# Values estimated by a neural network for real and hypothetical materials (not simulated directly)

Sr5CaSe6 (space group C2/m) / ML-r2SCAN+rVV10 / electron effective mass m*: 0.39 mₑ
CsSbS2 (space group C2/c) / ML-r2SCAN+rVV10 / electron effective mass m*: 0.87 mₑ
BiOCl3 (space group P-1) / ML-r2SCAN+rVV10 / electron effective mass m*: 2.23 mₑ
LiTl3W2O8 (space group P-3m1) / ML-r²SCAN / electron effective mass m*: 1.11 mₑ
Ba2Sc2Se5 (space group Cmc2_1) / ML-r²SCAN / electron effective mass m*: 0.78 mₑ
KBa4As3O (space group I4/mcm) / ML-r2SCAN+rVV10 / electron effective mass m*: 1.25 mₑ
Rb2Cr2CeS6 (space group C2/m) / ML-r²SCAN / electron effective mass m*: 12.5 mₑ
La7Sc7Ti12O45 (space group P-1) / ML-r²SCAN / electron effective mass m*: 3.2 mₑ
Rb3K3SrF8 (space group R-3m) / ML-r²SCAN / electron effective mass m*: 0.57 mₑ
(H3O)Cl·2H2O (space group Cc) / ML-r2SCAN+rVV10 / electron effective mass m*: 0.51 mₑ
Mg2CrNbO6 (space group P21/c) / ML-r2SCAN+U / electron effective mass m*: 1.16 mₑ
SrU2O6 (space group Immm) / ML-r2SCAN+U / electron effective mass m*: 4.2 mₑ
TmWN3 (space group C2/c) / ML-r²SCAN / electron effective mass m*: 1.68 mₑ
CsTbS2 (space group P63/mmc) / ML-r2SCAN+rVV10 / electron effective mass m*: 0.50 mₑ
CoGa2GeO6 (space group C2/c) / ML-r2SCAN+U / electron effective mass m*: 0.31 mₑ
Li3TaTe4 (space group I-42m) / ML-r2SCAN+rVV10 / electron effective mass m*: 1.30 mₑ
ScOI (space group C2/m) / ML-HSE06 with spin-orbit coupling where it matters, over all directions / electron effective mass m*: 1.73 mₑ
Rb2MnThSe4 (space group P2/m) / ML-r2SCAN+rVV10 / electron effective mass m*: 1.16 mₑ
C4H5ZnN2O4P (space group P21/c) / ML-r2SCAN+rVV10 / electron effective mass m*: 9.4 mₑ
Ca2TaO4 (space group P2_1/c) / ML-r2SCAN+U / electron effective mass m*: 2.11 mₑ
Rb3VSe3S (space group Pnma) / ML-r2SCAN+rVV10 / electron effective mass m*: 3.2 mₑ
LiMnP3O9 (space group P-6c2) / ML-r2SCAN+U+rVV10 / electron effective mass m*: 0.57 mₑ
Cs2CuTaS4 (space group P-1) / ML-r2SCAN+rVV10 / electron effective mass m*: 3.2 mₑ
Cs2ScAg2SbCl10 (space group Cm) / ML-r2SCAN+rVV10 / electron effective mass m*: 2.52 mₑ
La2ZrN2Te2 (space group I4/mmm) / ML-r²SCAN / electron effective mass m*: 0.38 mₑ
Sr3(PO4)2 (space group Cmce) / ML-r²SCAN / electron effective mass m*: 0.49 mₑ
Ac5Nb2O12 (space group F222) / ML-r²SCAN / electron effective mass m*: 6.4 mₑ
HgSrZn2S4 (space group I-42m) / ML-r2SCAN, without spin-orbit coupling, over all directions / electron effective mass m*: 0.226 mₑ
Sr(ClO4)2 (space group Fddd) / ML-r²SCAN / electron effective mass m*: 0.62 mₑ
AgCaVS4 (space group P21/m) / ML-r2SCAN+rVV10 / electron effective mass m*: 2.16 mₑ
RbGaI4 (space group P2_1/c) / ML-r2SCAN+rVV10 / electron effective mass m*: 1.27 mₑ
H30C25N4O9 (space group P-1) / ML-r2SCAN+rVV10 / electron effective mass m*: 12.0 mₑ